At the ML-RPBE level, the La$_{2}$In$_{3}$Sn$_{3}$(111) surface [Pmmm] shows an adsorption energy of H by RPBE of 0.26 eV. According to ML-r2SCAN meta-GGA, the Ca$_{2}$Hf$_{7}$Sc$_{8}$N$_{14}$(102) surface [Pmma] has an adsorption energy of H2O by r2SCAN of -1.22 eV. According to an ML model of the study of adsorption in HSE06+D4 (starting from r2SCAN's structures), the Na$_{15}$Sn$_{4}$(100) surface [I$\bar{4}$3d] has an adsorption energy of H by HSE06+D4 of -0.30 eV. According to ML-BEEF-vdW, on RPBE's structures, the V$_{5}$Mo$_{6}$Mn(101) surface [Immm] has an adsorption energy of O by BEEF-vdW of -2.16 eV. At the ML-RPBE level, the (10-10) surface of Zr2AlN [P63/mmc] shows an adsorption energy of H by RPBE of -0.76 eV. According to an ML model of the study of adsorption in HSE06 (starting from r2SCAN's structures), the AgAcSe$_{2}$(11$\bar{2}$0) surface [R$\bar{3}$m] has an adsorption energy of C by HSE06 of 4.80 eV. At the ML-RPBE level, the Rb$_{3}$AgO$_{2}$(010) surface [Cm] shows an adsorption energy of H by RPBE of -0.43 eV. At the ML-r2SCAN meta-GGA level, the CoN(111) surface [F$\bar{4}$3m] shows an adsorption energy of O by r2SCAN of 0.71 eV.